Machine-learning estimates, not calculations

At the ML-estimated HSE06 level, a vacancy of Hf next to interstitial K in monoclinic HfO2 shows a binding energy (attraction positive) for v_Hf(-1) + K_i(+1) → v_Hf–K_i(0) of 2.49 eV.

At the ML-estimated HSE06 level, Si at an In site next to a C_i interstitial in bixbyite In2O3 (Ia-3) shows a binding energy (Fermi level at the host's own trapped hole's level) of 0.14 eV.

According to ML-predicted HSE06, substitutional tellurium paired with substitutional vanadium in Ge-I has a pair binding energy (neutral pair from neutral constituents, energy released on pairing) of 1.88 eV.

According to ML-HSE06, Nb on Mo's site next to Sc on Mo's site in 2H-MoS2 (P63/mmc) has a Fermi-level-dependent binding energy at mid-gap of -0.63 eV.

According to estimated HSE06, the Li_Zr-Cu_i pair in Hf0.5Zr0.5O2 in hafnia's polar orthorhombic form, with Hf and Zr in alternate (001) planes has a binding energy of the pair in charge state -4 of 0.29 eV.

According to estimated HSE06, Ti on Ga's site next to interstitial H in β-Ga2O3 has a binding energy of the neutral pair of 0.02 eV.

According to ML-HSE06, K on the Zn sublattice in the first coordination shell of a single Li interstitial in crystalline InGaZnO4, with Ga and Zn ordered in rows has a binding energy of the pair in charge state 0 of 0.57 eV.

At the surrogate HSE06 level, a single Cu interstitial adjacent to the O_i defect in 4H-SiC (P63mc) shows a binding energy for E_F pinned at the valence band's top of 0.48 eV.

At the surrogate HSE06 level, the nearest-neighbour configuration of the Nb-on-Sn substitution and one Ca atom in place of a host Sn atom in rutile SnO2 shows a fixed-charge binding energy (q = 0) of 1.06 eV.

According to ML-estimated HSE06, a complex of a vanadium interstitial and gallium-site scandium in α-gallium(III) nitride has an association energy ((Sc$_{\mathrm{Ga}}$-vanadium$_{\mathrm{i}}$)$^{0}$ formed from Sc$_{\mathrm{Ga}}^{0}$ + vanadium$_{\mathrm{i}}^{0}$, > 0 is attractive) of 0.49 eV.

According to surrogate HSE06, the nearest-neighbour configuration of the Ni_i defect and a single Li interstitial in C (Fd-3m) has a pair binding energy for a Fermi level at mid-gap of 0.8 eV.

According to surrogate HSE06, a complex of a Cl interstitial and a Ni atom at an interstitial site in diamond cubic Si (Fd-3m) has an energy lowering upon pairing, Cl_i(+1) + Ni_i(0) → Cl_i–Ni_i(+1) of 0.27 eV.

According to ML-predicted HSE06, I substituting for O next to P at a Zn site in wurtzite ZnO has an equilibrium binding energy at the conduction band's bottom of -0.06 eV.

According to ML-HSE06, N on O's site next to interstitial O in monoclinic ZrO2 has a binding energy of the complex formed via N_O(+1) + O_i(0) → N_O–O_i(+1) of 2.19 eV.

At the ML-estimated HSE06 level, silicon in place of one oxygen atom beside a chlorine atom occupying an oxygen site in θ-Al2O3 shows a charge-conserving binding energy for Cl_O(+1) + Si_O(+2) → Cl_O–Si_O(+3) of -0.25 eV.

According to ML-estimated HSE06, one Cd atom in place of a host Be atom with Li occupying one Be site as its nearest neighbour in wurtzite BeO (P63mc) has a binding energy (positive if they attract) (between neutral defects) of 1.16 eV.

At the ML-estimated HSE06 level, one Ni atom in place of a host Ga atom immediately neighbouring an empty P lattice site in zinc-blende GaP shows a fixed-charge binding energy for Ni_Ga(-1) + v_P(+1) → Ni_Ga–v_P(0) of 1.06 eV.

According to surrogate HSE06, a Fe interstitial beside N on the O site in α-quartz SiO2 has a fixed-charge binding energy for N_O(0) + Fe_i(+1) → N_O–Fe_i(+1) of 2.01 eV.

At the ML-estimated HSE06 level, the Sr_Ge-F_i pair in quartz-type GeO2 shows a defect-pair binding energy for Sr_Ge(+1) + F_i(0) → Sr_Ge–F_i(+1) of 2.11 eV.

According to ML-estimated HSE06, the Cl_O-Y_Hf pair in hafnon, HfSiO4 has a binding energy (positive if they attract) (Cl_O(+1) + Y_Hf(-1) → Cl_O–Y_Hf(0)) of 0.55 eV.

At the surrogate HSE06 level, the nearest-neighbour pair of the N_Al substitutional defect and Y on the Al sublattice in wurtzite AlN shows a binding energy (positive if they attract) (N_Al(+1) + Y_Al(0) → N_Al–Y_Al(+1)) of 0.69 eV.

At the ML-predicted HSE06 level, a single Be interstitial immediately neighbouring Ge on the Sc sublattice in cubic Sc2O3 (Ia-3) shows a binding energy, neutral complex from neutral partners of 2.77 eV.

At the ML-predicted HSE06 level, F substituting for O next to a Cl_i interstitial in hexagonal La2O3 shows an energy lowering upon pairing, F_O(-1) + Cl_i(-1) → F_O–Cl_i(-2) of 0.74 eV.